Machine-learning estimates, not calculations

We ran ML-predicted r²SCAN+rVV10 on Im-3m Ta(100) on Pa-3 MgTe2(100) (remark: this method failed a lab check: work of separation) and found that its work of separation per unit area is 2.56 J m⁻².
We ran ML-predicted r²SCAN+rVV10 on a Pd2Si(11-21) [P-62m]/TiSb2(112) [I4/mcm] stack and found that its work of separation per unit area is 2.03 J m⁻².